Machine-learning estimates for real and hypothetical materials.

| formula | method | density ρ [g/cc] |
|---|---|---|
| amorphous Y70Cu24Nb6 oxynitride with 15% N | an ML model of a learned potential | 4.9 |
| amorphous S oxynitride with 32% N | an ML model of a learned potential | 3.1 |
| a-Se₆₁Si₂₀Ga₁₂Ge₇ | an ML model of a learned potential | 3.8 |
| a-Se₆₇Ga₂₄Ge₉ | an ML model of a learned potential | 4.4 |
| amorphous As51Al41La8 oxynitride with 32% N | an ML model of a learned potential | 4.1 |
| a-Te₃₆Ga₃₅Ge₁₈Si₇Se₄ | an ML model of a learned potential | 4.9 |
| amorphous Ta₂O₅/Al₂O₃-doped SiO₂ (3.7 mol% Ta₂O₅ and 3.2 mol% Al₂O₃) | an ML model of a learned potential | 2.5 |
| a-Se₂₉Te₂₈Si₂₆Sb₁₇ | an ML model of a learned potential | 4.2 |
| amorphous Ni51Al23Si16Ti10 oxide | an ML model of a learned potential | 3.4 |
| a-Ti₀.₈Si₀.₂O₂ | an ML model of a learned potential | 3.8 |
| a-Te₅₇Sb₁₅Si₁₄Se₁₄ | an ML model of a learned potential | 5.0 |
| a-La₀.₆Te₀.₄O₁.₅₈N₀.₀₈ | an ML model of a learned potential | 5.5 |
| a-Se₅₂Ge₁₉Sb₁₆S₁₃ | an ML model of a learned potential | 4.2 |
| a-SiO₂-Al₂O₃-MgO-Ta₂O₅ (21.9 mol% Al₂O₃, 18.1 mol% MgO and 7.1 mol% Ta₂O₅, balance SiO₂) | an ML model of a learned potential | 3.2 |
| a-Te₄₇Ge₃₁Sb₂₂ | an ML model of a learned potential | 5.7 |
| amorphous La49Al40Si11 oxide | an ML model of a learned potential | 4.7 |
| a-Te₄₂Ge₂₇Sb₂₆Si₅ | an ML model of a learned potential | 5.5 |
| a-Ge₇₁Se₂₃Sb₆ | an ML model of a learned potential | 4.9 |
| amorphous Ta₂O₅-doped Ga₂O₃ (12 mol% Ta₂O₅) | an ML model of a learned potential | 4.8 |
| a-Se₆₇S₁₇P₁₆ | an ML model of a learned potential | 3.6 |
| amorphous Si84Y16 oxynitride with 32% N | an ML model of a learned potential | 3.0 |
| a-Sc₂O₃-SiO₂ (34.2 mol% Sc₂O₃, balance SiO₂) | an ML model of a learned potential | 3.0 |
| amorphous Ti61Si33Ta6 oxide | an ML model of a learned potential | 3.6 |
| a-Si₀.₄₉Sr₀.₂₆Sc₀.₂₅O₀.₈₉N₀.₄₈ | an ML model of a learned potential | 3.5 |
| amorphous Ge58Sb5Te37 | an ML model of a learned potential | 5.3 |
| a-Te₃₈As₂₈Se₁₅Sb₁₁Ge₈ | an ML model of a learned potential | 5.2 |
| a-SiO₂–TiO₂ (97 mol% SiO₂, 3 mol% TiO₂) | an ML model of a learned potential | 2.2 |
| amorphous TiO₂/La₂O₃-doped SiO₂ (14.9 mol% TiO₂ and 6.4 mol% La₂O₃) | an ML model of a learned potential | 2.8 |
| a-Sc₂O₃-SnO₂-La₂O₃ (34.1 mol% Sc₂O₃ and 20.9 mol% La₂O₃, balance SnO₂) | an ML model of a learned potential | 4.9 |
| a-SiO₂-Ta₂O₅-Al₂O₃-TiO₂ (15.7 mol% Ta₂O₅, 15 mol% Al₂O₃ and 2.6 mol% TiO₂, balance SiO₂) | an ML model of a learned potential | 3.5 |
| a-Te₆₉Se₁₆As₁₅ | an ML model of a learned potential | 5.4 |
| amorphous Mg67Si33 oxynitride with 33% N | an ML model of a learned potential | 2.9 |